However they are worded, all statements below give machine-learned estimates of the named method's results, not calculations or measurements. Some random noise has been added.

The segregation energy (minimum dopant energy over interface sites minus its energy within the semiconductor) obtained with estimated r2SCAN for Bi on the Si sublattice located at the SiGe(110)/Na boundary (remark: an idealized interface) is -1.9 eV.
System: an interstitial Ti atom sitting between the GdSi2 film and the Si(110) surface (remark: an idealized interface); functional: estimated r2SCAN; segregation energy (dopant energy at the best interface site minus that inside the semiconductor): about -2.2 eV.
Estimated r2SCAN interface segregation energy (lowest-energy interface site minus semiconductor bulk site) for the Mo interstitial at the interface between Cr and Si(001) (remark: an idealized interface): about -2.54 eV.
Within the estimated r2SCAN approximation, the interfacial segregation energy for P occupying one Ge site sitting between the Pt3Si film and the Ge(111) surface (remark: an idealized interface) takes the value -1.01 eV.
Applied to the N-on-Ge substitution at the NiSi/Ge(111) interface (remark: an idealized interface), estimated r2SCAN gives the segregation energy per atom (most stable interface position minus a position inside the semiconductor) as about -1.9 eV.
The table lists the estimated r2SCAN segregation energy (energy change on moving the dopant from inside the semiconductor to its most stable interface site) for the Ge_Si substitutional defect at the interface of Si(001) with an overlayer of amorphous Ba0.8La0.2O1.1 (remark: an idealized interface; a learned potential made the glass) as about 0.2 eV.
System: a single Si atom replacing Ge at an interface site in the Zr3Si2/Ge(111) stack (remark: an idealized interface); functional: estimated r2SCAN; segregation energy (best interface site versus semiconductor bulk, negative values favour pile-up): 0.2 eV.
For the Zn_i defect at the interface that Si(110) forms with Re (hcp) (remark: an idealized interface), the estimated r2SCAN segregation energy (energy change on moving the dopant from inside the semiconductor to its most stable interface site) is -1.9 eV.
The table lists the estimated r2SCAN interfacial dopant segregation energy for a substitutional P atom at the boundary between Ge(111) and a film of TiCu2Al (remark: an idealized interface) as -1.91 eV.
The value we adopt for the estimated r2SCAN bulk-to-interface transfer energy (dopant energy at the best interface site minus that in the semiconductor) of a single vanadium interstitial at an interface site in the Ga/Si(001) stack (remark: an idealized interface) is -1.9 eV.
For C at an interstitial site at the interface between Au3Cu (relaxed from COD 1510492) and Si(001) (remark: an idealized interface), we find the estimated r2SCAN bulk-to-interface segregation energy to be -1.2 eV.
We report the estimated r2SCAN interfacial segregation energy (energy at the preferred interface site, taking the semiconductor interior as zero) for the Er5Si3/Si(111) heterointerface hosting one Mg atom in place of a host Si atom (remark: an idealized interface) as -2.67 eV.
The estimated r2SCAN functional places the dopant segregation energy (best interface site relative to the semiconductor interior, negative if the interface is preferred) for NiB on Si(001) with the W interstitial at the interface (remark: an idealized interface) at -2.5 eV.
Question: For ScRu (relaxed from COD 1523180) on Si(001) with Ga at a site normally held by Si at the interface (remark: an idealized interface), what is the best-site segregation energy in estimated r2SCAN? Answer: about -0.7 eV.
If you need the bulk-to-interface transfer energy (dopant energy at the best interface site minus that in the semiconductor) for substitutional C in the interfacial region of RhGe/Si(001) (remark: an idealized interface), estimated r2SCAN gives -0.6 eV.
In the case of a single In atom replacing Si at an interface site in the YGe (CrB type)/Si(111) stack (remark: an idealized interface), the interface segregation energy (referenced to the dopant inside the semiconductor, negative if the best interface site attracts it) from estimated r2SCAN is about -1.5 eV.
For one Na atom in an interstitial position where CaGe meets SiGe(001) (remark: an idealized interface), estimated r2SCAN gives the energy of segregation (dopant at the optimal interface site minus dopant in the semiconductor) as -0.8 eV.
Property: dopant segregation energy (positive if the dopant prefers the semiconductor interior to every interface site); system: an interface between NbAl3 and Si(001) containing substitutional C (remark: an idealized interface); estimated r2SCAN value: 0.2 eV.
